# Output of a DFT surrogate for possibly hypothetical materials (not simulated directly)

44.3Al2O3–29.6P2O5–26.1SiO2 glass (mol%) was studied in ML-r2SCAN+rVV10 (remark: a learned potential made the glass), where its modulus of elasticity equals 79 GPa.

BaGe2O5 (barium digermanate) [Cmce] (at 300 K) was studied in ML-DFT (r2SCAN), where its isotope-pure lattice thermal conductivity (LTC) equals 4.8 W/m-K.

Within ML-r2SCAN+rVV10, the (11-22) surface of Ni3As [P6_3cm] is found to have a surface formation energy of 1.77 J m⁻².

Within ML-DFT (r2SCAN), the (0 0 1) surface of La4Ga3Si [Amm2] is found to have a surface formation energy of 0.58 J m⁻².

The (1 1 1) surface of MoRhPt4 [C2/m] was studied in ML-DFT (r2SCAN), where its work function φ equals 4.98 eV.

Ba2AgTaTe5 [Cmcm] was studied in ML-DFT (r2SCAN), where its predicted energy gap equals 0.00 eV.

63SiO2–21.2Al2O3–15.8MgO glass (mol%) was studied in ML-DFT (r2SCAN) (remark: a learned potential made the glass), where its per-atom formation energy equals -2.98 eV per atom.

RbCo(HCO2)3 [P6_322] was studied in ML-hybrid DFT (HSE06), where its predicted energy gap equals 4.79 eV.